Neural-network predictions (not calculations)

GeSi5As4 (C2/m), (20-1) surface
functional: ML-DFT-r2SCAN
ionisation energy: 5.33 eV